At the ML-r2SCAN+D3 level, amorphous As-Sb-Te-S (18 at.% Sb, 16 at.% Te and 12 at.% S, balance As) (remark: a learned potential made the glass) shows an estimated Eg excluding tail states of 1.15 eV.